{"formula": "Bi2 Nb4 O13", "sg": "Immm", "xc": "ML-r2SCAN", "mean lattice thermal conductivity with one isotope of each element at 300 K by the Boltzmann equation in r2SCAN [W/(m K)]": 1.9}
{"formula": "amorphous silicon-arsenic-boron-tellurium (31 at.% Si, 33 at.% As, 17 at.% B and 19 at.% Te)", "xc": "ML-r2SCAN+rVV10", "remark": "a learned potential made the glass", "formation energy [eV/atom]": 0.1}
{"formula": "MnVZn3Ni8N5", "sg": "P-3m1", "xc": "ML-r2SCAN", "formation energy [eV per atom]": -0.3}
{"formula": "crystalline TaZrN₂ on a-ZrO₂, interfacial oxygen 2 nm⁻²", "xc": "ML-r2SCAN", "remark": "a learned potential made the glass", "unrelaxed work of separation [J/m²]": 4.4}